Neural-network predictions for real and hypothetical materials:

La(001)/SrF2(111) stack | ML-r2SCAN+rVV10 (remark: this method failed a lab check) | ideal work of separation (W_sep) 0.61 J/m^2